Neural-network predictions for possibly hypothetical materials (not first-principles results).

When K(ClF5)2(HF2) (space group Pc, monoclinic) is calculated with ML-r²SCAN, the predicted derivative of the band gap with respect to ln V is 0.12 eV.
When C13H22O3 (space group P21, monoclinic) is calculated with ML-r2SCAN+rVV10, the predicted derivative of the band gap with respect to ln V is 0.37 eV.
When Fe2SbRhS2O12 (space group P-1, triclinic) is calculated with ML-r2SCAN+U, the predicted derivative of the band gap with respect to ln V is -0.20 eV.
When Ba4PaTa3Nb4O24 (space group P-31c, trigonal) is calculated with ML-r²SCAN, the predicted derivative of the band gap with respect to ln V is -1.72 eV.